Formula; Space group; Theory; Result
Sc2Pt2O7; Imma, #74; ML-r2SCAN meta-GGA; hole mass 1.74 m0
Sm2TeAs2PdS7; Pmm2; ML-r2SCAN meta-GGA; hole mass 0.79 m0
PtCa2O4; Pbca, #61; ML-r2SCAN meta-GGA; hole mass 2.47 m0
CoH16C31N14; P21/c; ML-r2SCAN+rVV10; hole mass 7.9 m0
ZrTh2C2Se2O16; P21212, #18; ML-r2SCAN meta-GGA; hole mass 10.4 m0
Zn4SeTe3; P-43m, #215; ML-r2SCAN meta-GGA; hole mass 0.53 m0
MgTeO3·6H2O; R3, #146; ML-r2SCAN+rVV10; hole mass 8.2 m0
ErNaSe2; R-3m, #166; ML-r2SCAN meta-GGA; hole mass 0.75 m0
TiNbO4; P-1; ML-r2SCAN+U; hole mass 7.3 m0
RaKBP2O8; Cc, #9; ML-r2SCAN meta-GGA; hole mass 15.7 m0
La3B2N5; P21/c, #14; ML-r2SCAN meta-GGA; hole mass 1.73 m0
Cr2Ag2SeS3; P3m1, #156; ML-r2SCAN meta-GGA; hole mass 1.55 m0
NaSiAsTe; Pca21, #29; ML-r2SCAN meta-GGA; hole mass 0.75 m0
La(CH2)Cl; P21/m, #11; ML-r2SCAN meta-GGA; hole mass 1.69 m0
Os2KBr8; P-1, #2; ML-r2SCAN+rVV10; hole mass 4.8 m0
SnZnCaN2; Pnma, #62; ML-r2SCAN meta-GGA; hole mass 0.76 m0
Bi3EuO4F4; Pmm2, #25; ML-r2SCAN+rVV10; hole mass 3.21 m0
Rb3AsTe3; C2/c; ML-r2SCAN+rVV10, without spin-orbit coupling, averaged at 300 K; direction-averaged hole mass 3.15 m0
Ba2H3F; Pmc21, #26; ML-r2SCAN meta-GGA; hole mass 1.93 m0
NbSnF6; C2/m, #12; ML-r2SCAN meta-GGA; hole mass 9.2 m0
MgSnH2CF4; P-1; ML-r2SCAN+rVV10; hole mass 2.71 m0
CoTlLi2O4; I-42m, #121; ML-r2SCAN+U; hole mass 3.22 m0
YTeBr; P3m1; ML-r2SCAN+rVV10; hole mass 0.63 m0
TiCaBaO4; P21/c, #14; ML-r2SCAN meta-GGA; hole mass 6.0 m0
PtGeBr6; P1, #1; ML-r2SCAN+rVV10; hole mass 3.9 m0
Cd8H20AlNO; P-1; ML-r2SCAN+rVV10; hole mass 1.24 m0
Pd3Zr3GdKF22; R-3, #148; ML-r2SCAN meta-GGA; hole mass 28.8 m0
Rb2CdSe2O6; R-3m, #166; ML-r2SCAN meta-GGA; hole mass 8.5 m0
NaBe2Si2Ag3O8; Pca21; ML-r2SCAN meta-GGA; hole mass 5.3 m0
Ba2Mg2As2O; P63/mmc; ML-r2SCAN+rVV10; hole mass 0.71 m0
MnTlRbCl6; P-31c, #163; ML-r2SCAN+U+rVV10; hole mass 15.6 m0
In6Na4K5Br20; P23, #195; ML-r2SCAN+U+rVV10; hole mass 8.9 m0